Surrogate-model predictions

According to ML-HSE06, one Al atom in place of a host B atom adjacent to Li on the B sublattice in h-BN has an energy gain upon Al_B(0) + Li_B(-2) → Al_B–Li_B(-2) of 0.34 eV.
At the surrogate HSE06 level, the +1 state of the Nb_Si–V_Si complex in 3C-SiC shows a long-range migration barrier of 5.49 eV.
According to surrogate HSE06, substitutional La on the Si site in the first coordination shell of C substituting for O in hafnon, HfSiO4 has a binding energy (positive if they attract) (C_O(+4) + La_Si(-1) → C_O–La_Si(+3)) of 4.19 eV.
According to estimated HSE06, the Li_i defect as a nearest neighbour of a single H interstitial in zincite (ZnO) has a stabilization energy of the pair in H_i(+1) + Li_i(+1) + 2 e⁻ → H_i–Li_i(0) of -0.32 eV.
According to ML-estimated HSE06, B on Si's site next to Cu on Ge's site in SiGe, ordered as zinc blende (the real alloy is random) has an energy gain upon B_Si(-1) + Cu_Ge(0) + h⁺ → B_Si–Cu_Ge(0) of 0.3 eV.
At the surrogate HSE06 level, substitutional Ga on the La sublattice paired with a H_i interstitial in hexagonal La2O3 (P-3m1) (remark: shallow levels aren't counted) shows a transition level above valence band (+1/-1) of 3.38 eV.
According to surrogate HSE06, Zn on In's site next to interstitial Cu in zinc-blende InP has a binding energy (positive if they attract) (Fermi level at mid-gap) of 0.52 eV.
According to ML-HSE06, a complex of one N atom in place of a host O atom and a single O interstitial at nearest-neighbour separation in monoclinic ZrO2 has a binding energy (positive if they attract) (between neutral defects) of 1.33 eV.
At the estimated HSE06 level, a vacancy on the O sublattice and the Sn-on-Sr substitution side by side in tetragonal SrTiO3 shows a binding energy with the Fermi level at the host's own trapped hole's level of 0.12 eV.
According to ML-estimated HSE06, the nearest-neighbour configuration of an interstitial Ni atom and the Ti_Ga substitutional defect in β-Ga2O3 has an energy gain upon Ti_Ga(+1) + Ni_i(+1) → Ti_Ga–Ni_i(+2) of -0.48 eV.
At the ML-predicted HSE06 level, the Be-on-W substitution with a single N interstitial as its nearest neighbour in bulk 2H-WS2 (remark: shallow levels aren't counted) shows a -1/-2 level relative to the VBM of 0.92 eV.
At the estimated r2SCAN level, the 0 state of mobile interstitial Cd in C (Fd-3m) (diamond-cubic) shows a migration barrier of 3.7 eV.
At the ML-estimated HSE06 level, Zn occupying one Be site directly beside one Sb atom in place of a host Be atom in wurtzite BeO (P63mc) (remark: shallow levels aren't counted) shows a -3/-5 level, VBM-referenced of 9.47 eV.
According to surrogate HSE06, a complex of As substituting for Al and an extra, interstitial Cl atom in alpha-Al2O3 (R-3c) has a fixed-charge binding energy for As_Al(+2) + Cl_i(0) → As_Al–Cl_i(+2) of 0.4 eV.
At the ML-predicted HSE06 level, a complex of a Sn atom occupying a Cd site and an extra, interstitial H atom in zinc-blende CdTe (remark: shallow levels aren't counted) shows a transition level above valence band (+3/+1) of 0.3 eV.
At the ML-estimated HSE06 level, In on Si's site next to Zn on Si's site in Si-I shows a binding energy of the pair in charge state +1 of 1.47 eV.
According to ML-HSE06, the Li_Mg-Mn_Mg pair in rock-salt MgO has a binding energy for E_F pinned at mid-gap of 0.06 eV.
According to ML-estimated HSE06, Ca on Hf's site next to interstitial H in polar orthorhombic HfO2 has a binding energy of the complex formed via Ca_Hf(-2) + H_i(-1) → Ca_Hf–H_i(-3) of 0.15 eV.
At the estimated r2SCAN level, Ba hopping via vacancies in TiO2 (I41/amd) (anatase, on Ti's site, paired with a vacancy of Ti, charge -6) shows a migration barrier of 2.28 eV.
According to estimated HSE06, the first-neighbour pair formed by Al occupying one Ga site and the Ga monovacancy in zinc-blende GaAs (F-43m) (remark: shallow levels aren't counted) has a ε(-1/-2) above the valence band maximum of 0.45 eV.
At the ML-estimated HSE06 level, a Ga_As substitution paired with the B vacancy in zinc-blende BAs shows a binding energy (positive if they attract) (Ga_As(0) + v_B(0) + h⁺ → Ga_As–v_B(+1)) of 2.01 eV.
At the surrogate HSE06 level, the S_As substitutional defect as a nearest neighbour of Al at a site normally held by Ga in CuAu-I ordered InGaAs2 (P-4m2) (an ordered alloy) shows a charge-neutral pair binding energy of 0.07 eV.
At the ML-HSE06 level, one Na atom in place of a host W atom adjacent to a single Si atom replacing W in bulk 2H-WSe2 (remark: shallow levels aren't counted) shows a (-1/-2) level measured from the valence band maximum of 0.79 eV.
At the ML-HSE06 level, the V_La-Cr_i pair in rhombohedral LaAlO3 (R-3c) shows a stabilization energy of the pair in v_La(-2) + Cr_i(+3) → v_La–Cr_i(+1) of 4.08 eV.
At the ML-HSE06 level, a complex of the Ta_Mo substitutional defect and an interstitial Be atom at nearest-neighbour separation in 2H-MoS2 (P63/mmc) shows a binding energy (attraction positive) for Ta_Mo(-1) + Be_i(+2) → Ta_Mo–Be_i(+1) of 0.97 eV.
At the estimated HSE06 level, I migration by the interstitial mechanism in YF3 (Pnma) (orthorhombic, charge +1) shows a migration energy of 0.98 eV.
At the ML-predicted HSE06 level, Li on Si's site next to Zr on Si's site in β-Si3N4 (P63/m) shows a defect-pair binding energy for Li_Si(-2) + Zr_Si(0) → Li_Si–Zr_Si(-2) of 0.47 eV.
According to surrogate r2SCAN, Sr_Ga bound to a nearest-neighbour Ga vacancy in charge state -4 in GaN (wurtzite) has a migration barrier of 2.55 eV.
At the ML-predicted HSE06 level, sulfur at an oxygen site next to a Li_i interstitial in bixbyite In2O3 (remark: shallow levels aren't counted) shows a +5/+3 charge-state transition energy above the VBM of 0.53 eV.
At the ML-estimated r2SCAN level, interstitially diffusing Ba, q = +2 in litharge-type SnO shows a migration barrier of 0.81 eV.
According to ML-HSE06, a nearest-neighbor pair of interstitial carbon and chlorine on the tellurium site in sphalerite ZnTe has an energy lowering upon pairing, Cl_Te(+1) + C_i(0) → Cl_Te–C_i(+1) of 0.89 eV.
According to ML-predicted r2SCAN, the Li_Al-V_Al pair in Al (Fm-3m) (fcc) has an activation energy for migration of 0.78 eV.